ML estimates for known or invented materials (not first-principles results)

ML-r2SCAN with hybrid band edges gives the a-Cd0.6Ti0.4O1.02N0.25/4H-SiC insulator-semiconductor interface (remark: a learned potential made the glass; this method failed a lab check) a conduction-edge offset (Cd0.6Ti0.4O1.02N0.25 relative to 4H-SiC) of -1.29 eV.